Approximate values from a learned model for materials that may not exist (not simulated directly).

Crystal  Space group  System  Functional  Remark  Result
titanium trisulfide (001) [P2₁/m]/cesium lead bromide (010) [Pnma]  -  -  ML-r²SCAN+rVV10 with HSE06 band edges  -  ΔEv (TiS₃ relative to CsPbBr₃) -0.35 eV
Zr₂₀.₈Si₁₃.₉O₅₇.₅N₇.₈ glass  -  -  ML-r²SCAN+rVV10  a learned potential made the glass  E-modulus 114 GPa
Ba2Lu2O5  Ima2  La on Ba's site, in the growth that favours it most  ML-r²SCAN with HSE06 band edges  further charges may be stable  formation energy with the Fermi level at midgap -1.13 eV
La2SCl  R-3m  (10-14) surface  an ML model of the study of adsorption in HSE06 (starting from r²SCAN's structures)  -  adsorption energy E_ads of H at the HSE06 level -0.32 eV
AuCd₂P₆  No. 33  -  ML-r²SCAN  -  bulk modulus B 68 GPa
Si-Sn-Sb-Ge glass (33 at.% Sn, 15 at.% Sb and 14 at.% Ge, balance Si)  -  -  ML-r²SCAN with HSE06's shift  a learned potential made the glass; this method failed a lab check  predicted optical gap E_opt from Tauc extrapolation 0.44 eV
Hf-terminated orthorhombic perovskite-structured strontium hafnate (101)–zirconium(0001) interface  -  -  ML-r²SCAN+rVV10  this method failed a lab check  interfacial cleavage energy 2.02 J/m2
La₃NbGaNi₁₄Ir₃  No. 164  -  ML-r²SCAN  -  modulus of rigidity (G) 66 GPa